# ML estimates (not first-principles results)

We ran ML-HSE06 on Ag6Fe3Ge5As8Se26 [#31] and found that its predicted E_gap is 1.48 eV.
We ran ML-HSE06 on Al4Ir2RhLa [#166] and found that its predicted E_gap is 0.00 eV.
We ran ML-HSE06 on V7Ti2In7O32 [#1] and found that its predicted E_gap is 4.19 eV.
We ran ML-HSE06 on K2LaYPb2Cl12 [Pbcn] and found that its predicted E_gap is 5.32 eV.
We ran ML-HSE06 on C5H8IN3 [#14] and found that its predicted E_gap is 4.16 eV.
When Sc2AcN3 [#164] is calculated with ML-HSE06, the predicted E_gap is 0.63 eV.
We ran ML-HSE06 on C9H16CuN2O7 [#2] and found that its predicted E_gap is 4.04 eV.
We ran ML-HSE06 on Pt2TeO6 [P-31m] and found that its predicted E_gap is 1.20 eV.
When HfZnMgS4 [#91] is calculated with ML-HSE06, the predicted E_gap is 1.86 eV.
We ran ML-HSE06 on ZrBaBr6 [#12] and found that its predicted E_gap is 3.42 eV.
When Sn2InAs [#160] is calculated with ML-HSE06, the predicted E_gap is 0.00 eV.
We ran ML-HSE06+D3 on Bi2PbO4 [#81] and found that its predicted E_gap is 2.65 eV.
When BaSr2Eu2Cl10 [Cm] is calculated with ML-HSE06, the predicted E_gap is 3.53 eV.
We ran ML-HSE06 on C12H11N3O4 [#4] and found that its predicted E_gap is 3.05 eV.
When Sr3P3O10Cl [#62] is calculated with ML-HSE06, the predicted E_gap is 7.14 eV.
We ran ML-evGW0 on MgCd2Te3 [R-3m] and found that its predicted E_gap is 1.53 eV.